None of the values below was calculated or measured; each is a machine-learned estimate of what the named method would yield. Some random noise has been added.

Modelling Al substituting for Ge at the interface of Ge (110) with an overlayer of Re (hcp) (remark: an idealized interface) with ML-DFT-r2SCAN, one finds that the segregation energy (final minus initial energy as the dopant leaves the semiconductor interior for the best interface site) is about -1.2 eV.
Method: ML-DFT-r2SCAN; property: segregation energy per dopant atom; structure: YGe on Si (100) with Se occupying one Si site at the interface (remark: an idealized interface); value: about -2.5 eV.
The interface segregation energy (referenced to the dopant inside the semiconductor, negative if the best interface site attracts it) obtained with ML-DFT-r2SCAN for Ca on Si (111) with one Pt atom in an interstitial position at the interface (remark: an idealized interface) is -3.0 eV.
Applied to the Ga_Ca-Al_i complex in CaF2 (Fm-3m), ML-DFT-HSE06 gives the pairing energy for neutral defects (isolated defects minus complex) as about 2.2 eV.
The energy of segregation (dopant at the optimal interface site minus dopant in the semiconductor) obtained with ML-DFT-r2SCAN for an interstitial Na atom placed at the ZrNi2Ga (relaxed from COD 1522464)-on-Ge (110) interface (remark: an idealized interface) is -1.16 eV.
